Surrogate-model predictions for real and hypothetical materials.

We ran ML-r²SCAN on the WIr–InAs(001) interface and found that its interface energy is 1.30 J/m².